Estimates, from a fitted model

For each compound: ML-estimated cell parameter c [ångströms]; ML-estimated shear modulus μ [GPa]; ML-estimated Vickers hardness H_V [gigapascals]; ML-estimated bulk modulus [GPa]; ML-estimated heat of formation [eV/atom]
Co3Sn2W (P6/mmm): 5.54 75 7.8 179 -0.02
V4CoSe8 (vanadium cobalt selenide) (P63/mmc): 9.67 33.1 3.93 65 -0.8
CeCsTeSe (R-3m): 25.67 14.8 1.35 28.2 -1.9
Ta2CuSi3 (P6/mmm): 7.23 110 11.8 192 -0.43
GdIn0.15Mg0.85Au (P-62m): 4.742 26.5 3.08 74 -0.68
CeCo2Si1.8Ge0.2 (I4/mmm): 10.58 79 8.5 121 -0.73
SiHg3F6 (P-31m): 9.15 15.1 1.83 41.8 -2.2
W2Te (I41/amd): 11.45 34.7 3.90 79 0.03